Output of a DFT surrogate (not calculations)

Fe-Co-Ga compound FeCo5Ga6 (space group Immm, #71) by ML-r²SCAN, quasi-harmonic to first order => mean linear thermal expansion at 300 K by r2SCAN 12 10⁻⁶/K
ZnAl3ZrN5 (zinc aluminum zirconium nitride) (space group P21, #4) by ML-r2SCAN => mean linear thermal expansion at 300 K 4 ppm/K
Zn2P2TeO9 (space group P-1, #2) by ML-r2SCAN => mean linear thermal expansion at 300 K 9 ppm/K
NbV5ReP5O24 (space group P-1, #2) by ML-r²SCAN, quasi-harmonic to first order => mean linear thermal expansion at 300 K by r2SCAN 3 10⁻⁶/K
V2CrO3 (space group P31c) by ML-r²SCAN, quasi-harmonic to first order => mean linear thermal expansion at 300 K by r2SCAN 7 10⁻⁶/K
Sc2PtSi3 (scandium platinum silicide) (space group Fmmm, #69) by ML-r²SCAN, quasi-harmonic to first order => mean linear thermal expansion at 300 K by r2SCAN 10 10⁻⁶/K
Y5O7 (yttrium oxide) (space group C2/m, #12) by ML-r²SCAN, quasi-harmonic to first order => mean linear thermal expansion at 300 K by r2SCAN 9 10⁻⁶/K
Pt-Co-Tc compound Pt2CoTc (space group I-4, #82) by ML-r²SCAN, quasi-harmonic to first order => mean linear thermal expansion at 300 K by r2SCAN 9 10⁻⁶/K
HfTi2O6 (hafnium titanium oxide) (space group I41/amd, #141) by ML-r²SCAN, quasi-harmonic to first order => mean linear thermal expansion at 300 K by r2SCAN 4 10⁻⁶/K
Ca30Mg3HgAs6S25 (space group P-1, #2) by ML-r2SCAN => mean linear thermal expansion at 300 K 14 ppm/K
Sc-Ta-Al compound Sc7Ta2Al7 (space group Fmm2, #42) by ML-r2SCAN => mean linear thermal expansion at 300 K 10 ppm/K
iron mononitride (space group Pnma, #62) by ML-r²SCAN, quasi-harmonic to first order => mean linear thermal expansion at 300 K by r2SCAN 6 10⁻⁶/K
RhO2 (space group P42/mnm) by ML-r2SCAN => mean linear thermal expansion at 300 K 4 ppm/K
Mo5Si3 (space group P63/mcm) by ML-r2SCAN => mean linear thermal expansion at 300 K 7 ppm/K
SrSnSe2 (strontium tin selenide) (space group R-3m, #166) by ML-r²SCAN+rVV10, quasi-harmonic to first order => mean linear thermal expansion at 300 K by r2SCAN 20 10⁻⁶/K
PtPbO3 (platinum lead oxide) (space group P-62m, #189) by ML-r²SCAN, quasi-harmonic to first order => mean linear thermal expansion at 300 K by r2SCAN 8 10⁻⁶/K
Mn6Mg23Si (space group Fm-3m) by ML-r²SCAN, quasi-harmonic to first order => mean linear thermal expansion at 300 K by r2SCAN 19 10⁻⁶/K
MnPo2 (space group R-3m) by ML-r²SCAN, quasi-harmonic to first order => mean linear thermal expansion at 300 K by r2SCAN 16 10⁻⁶/K
Mg-Cu compound MgCu3 (space group P63/mmc, #194) by ML-r²SCAN, quasi-harmonic to first order => mean linear thermal expansion at 300 K by r2SCAN 18 10⁻⁶/K
La-Pd-In compound LaPdIn2 (space group Cmcm, #63) by ML-r2SCAN => mean linear thermal expansion at 300 K 15 ppm/K
Os7PtSi8 (space group P-6) by ML-r²SCAN, quasi-harmonic to first order => mean linear thermal expansion at 300 K by r2SCAN 5 10⁻⁶/K
Al2TeO6 (space group P42/mnm) by ML-r²SCAN, quasi-harmonic to first order => mean linear thermal expansion at 300 K by r2SCAN 5 10⁻⁶/K
Ba3Pt4As4 (barium platinum arsenide) (space group Immm, #71) by ML-r2SCAN => mean linear thermal expansion at 300 K 14 ppm/K
ZnGaPS (space group P-1, #2) by ML-r²SCAN+rVV10, quasi-harmonic to first order => mean linear thermal expansion at 300 K by r2SCAN 6 10⁻⁶/K